Properties predicted by machine learning for real and hypothetical materials (not first-principles results)

With ML-DD-RSH-CAM, we obtain for Mg on Na's site in Na2AuSb (space group Cmcm) (remark: further charges may be stable) a (+/0) level relative to the valence band maximum of 0.71 eV.
Calculations on F_O in h-yttrium indium oxide with ML-HSE06 hybrid DFT (remark: further charges may be stable) yield a (+/0) level relative to the valence band maximum of 3.54 eV.
Calculations on In_Zn in ZnAl₁₀O₁₆ (space group R3m, no. 160) with ML-HSE06 hybrid DFT (remark: further charges may be stable) yield a (+/0) level relative to the valence band maximum of 5.79 eV.
With ML-HSE06 hybrid DFT, we obtain for N_O in Y₂Si₂O₇ (yttrium disilicate) (space group P2₁/c, no. 14) (remark: further charges may be stable) a (+/0) level relative to the valence band maximum of 1.29 eV.
Calculations on S on Sc's site in ScInS3 (space group I41md) with ML-HSE06 hybrid DFT (remark: further charges may be stable) yield a (+/0) level relative to the valence band maximum of 0.86 eV.
Calculations on Gd_Al in Cu₂GaAlSe₄ (space group I4̄2m, no. 121) with ML-r2SCAN with HSE06 band edges (remark: further charges may be stable; 4f levels left out) yield a (+/0) level relative to the valence band maximum of 0.01 eV.
With ML-r2SCAN+rVV10 with HSE06 band edges, we obtain for a vanadium atom occupying a rhodium lattice site in K₃NaCa₆Hg₂Rh₄Se₁₆ (space group C2/c, no. 15) (remark: further charges may be stable) a (+/0) level relative to the valence band maximum of 0.67 eV.
With ML-r2SCAN+rVV10 with HSE06 band edges, we obtain for La_Ba in Ba₂MgAs₂ (space group Cmc2₁, no. 36) (remark: further charges may be stable) a (+/0) level relative to the valence band maximum of 1.47 eV.
With ML-r2SCAN with HSE06 band edges, we obtain for Si_Ge in Mg₂Ge (magnesium germanide) (space group Fm3̄m, no. 225) (remark: further charges may be stable) a (+/0) level relative to the valence band maximum of 0.01 eV.
With ML-r2SCAN+rVV10 with HSE06 band edges, we obtain for Ta_Au in Au₃TaS₄ (space group P4̄3m, no. 215) (remark: further charges may be stable) a (+/0) level relative to the valence band maximum of 0.73 eV.
With ML-r2SCAN+rVV10 with HSE06 band edges, we obtain for Se_P in CdAlPSe (space group R3m, no. 160) (remark: further charges may be stable) a (+/0) level relative to the valence band maximum of 2.42 eV.
Calculations on interstitial O in Ba4In2O7 (space group P21/c) with ML-r2SCAN with HSE06 band edges (remark: further charges may be stable) yield a (+/0) level relative to the valence band maximum of 0.47 eV.
With ML-r2SCAN with HSE06 band edges, we obtain for Cl_O in SrMoO₄ (strontium molybdate) (space group P2₁/c, no. 14) (remark: further charges may be stable) a (+/0) level relative to the valence band maximum of 3.98 eV.
With ML-r2SCAN with HSE06 band edges, we obtain for Sn on In's site in MgIn2SnAs4 (space group I-42m) (remark: further charges may be stable) a (+/0) level relative to the valence band maximum of 0.90 eV.
With ML-HSE06 hybrid DFT, we obtain for Tb replacing Cu in CuInSiS$_4$ (space group I-4) (remark: further charges may be stable; 4f levels left out) a (+/0) level relative to the valence band maximum of 1.90 eV.
Calculations on interstitial Sr in SrCa2Bi2 (space group P-3m1) with ML-r2SCAN+rVV10 with HSE06 band edges (remark: further charges may be stable) yield a (+/0) level relative to the valence band maximum of 1.54 eV.
Calculations on Gd on Sr's site in Zn2SrO3 (space group Immm) with ML-HSE06 hybrid DFT (remark: further charges may be stable; 4f levels left out) yield a (+/0) level relative to the valence band maximum of 2.97 eV.
Calculations on Pr_Zn in ZnAl₂O₄ (zinc aluminate) (space group Fd3̄m, no. 227) with ML-DD-RSH-CAM (remark: further charges may be stable; 4f levels left out) yield a (+/0) level relative to the valence band maximum of 7.27 eV.
Calculations on Hgᵢ in HgZnS₂ (space group Pna2₁, no. 33) with ML-r2SCAN with HSE06 band edges (remark: further charges may be stable) yield a (+/0) level relative to the valence band maximum of 1.58 eV.
Calculations on interstitial H in CdTlSbTe (space group P-1) with ML-r2SCAN+rVV10 with HSE06 band edges (remark: further charges may be stable) yield a (+/0) level relative to the valence band maximum of 0.63 eV.
Calculations on F_Se in SnGeSe₃ (space group P2₁/c, no. 14) with ML-HSE06 hybrid DFT (remark: further charges may be stable) yield a (+/0) level relative to the valence band maximum of 0.81 eV.
Calculations on Ce_In in RuIn₃ (space group P4₂/mnm, no. 136) with ML-HSE06 hybrid DFT (remark: further charges may be stable) yield a (+/0) level relative to the valence band maximum of 0.22 eV.
Calculations on S_Zr in ZrSeS (space group P6̄m2, no. 187) with ML-HSE06 hybrid DFT (remark: further charges may be stable) yield a (+/0) level relative to the valence band maximum of 0.26 eV.
Calculations on N_O in Li₅TaO₅ (space group C2/m, no. 12) with ML-r2SCAN with HSE06 band edges (remark: further charges may be stable) yield a (+/0) level relative to the valence band maximum of 1.29 eV.
Calculations on Zr_Th in Sr₇Th(BO₃)₆ (space group R3̄, no. 148) with ML-HSE06 hybrid DFT (remark: further charges may be stable) yield a (+/0) level relative to the valence band maximum of 1.10 eV.
With ML-DD-RSH-CAM, we obtain for Zn on S's site in Fr2ZnTiS4 (space group Fddd) (remark: further charges may be stable) a (+/0) level relative to the valence band maximum of 2.75 eV.
Calculations on v_Te in Al₆Ga₄HgSb₈Te₄ (space group C2, no. 5) with ML-DD-RSH-CAM (remark: further charges may be stable) yield a (+/0) level relative to the valence band maximum of 0.32 eV.
With ML-HSE06 hybrid DFT, we obtain for Auᵢ in ZnTeO₃ (zinc tellurite) (space group R3̄, no. 148) (remark: further charges may be stable) a (+/0) level relative to the valence band maximum of 2.97 eV.
With ML-r2SCAN+rVV10 with HSE06 band edges, we obtain for Hᵢ in Sb₂AsS₂ (space group C2/m, no. 12) (remark: further charges may be stable) a (+/0) level relative to the valence band maximum of 0.61 eV.
Calculations on As_Ge in PdGeO₄ (space group C2/m, no. 12) with ML-r2SCAN+rVV10 with HSE06 band edges (remark: further charges may be stable) yield a (+/0) level relative to the valence band maximum of 2.22 eV.
Calculations on Cr_Si in BaSi₄O₉ (space group P321, no. 150) with ML-r2SCAN with HSE06 band edges (remark: further charges may be stable) yield a (+/0) level relative to the valence band maximum of 1.80 eV.